## VPd3 on 4H-SiC(0001)
ML-r2SCAN with HSE06 band edges results
remark: this method failed a lab check
Schottky barrier Φn: 1.63 eV

## orthorhombic Y2Ca2O5 (Cmc21, no. 36)
ML-HSE results
predicted energy gap: 5.19 eV

## RuRh6Zn (P4/mmm), Rh and Ru on each other's sites, charge: 0
ML-r²SCAN results
close anti-site pair energy: -0.21 eV

## a-Sc0.8Sr0.2O1.2N0.13 on Si
ML-r2SCAN with hybrid band edges results
remark: a learned potential made the glass; this method failed a lab check
conduction band discontinuity (barrier for electrons): 1.55 eV

## orthorhombic Ag6Cu3VO7 (Pbcm, no. 57)
ML-r2SCAN+U results
bulk modulus: 93 GPa

## RuPt/a-HfO2 stack
ML-r²SCAN results
remark: a learned potential made the glass
W_sep (unrelaxed): 1.76 J/m^2

## orthorhombic CoLiO2 (Pna21, no. 33), temperature: 300 K
ML-r2SCAN+U results
κ_lat without phonon-isotope scattering: 19.5 W/(m·K)

## tetragonal Pd9Fe5Sc10 (P-4m2, no. 115)
ML-GGA-PBEsol results
electron-phonon resistivity at 300 K: 32.1 μΩ-cm

## trigonal In3Zn3Mn9N4 (P3m1, no. 156)
ML-r²SCAN results
unscreened plasma frequency: 2.46 eV

## Ba4As2Te (I-42d), (110) surface
ML-r2SCAN+rVV10 results
surface energy per unit area: 0.70 J/m^2

## monoclinic BiSbSe3 (P2/m, no. 10), migration of the Bi vacancy, ion charge: 3, path: the easiest
ML-r2SCAN+rVV10 on a learned potential's paths results
Em: 1.27 eV

## RbF(100) [Fm-3m]/TiO2(100) [P42/mnm] junction, coincidence cell 3
ML-r2SCAN+rVV10 with HSE06 band edges results
valence band offset of RbF with respect to TiO2: 0.71 eV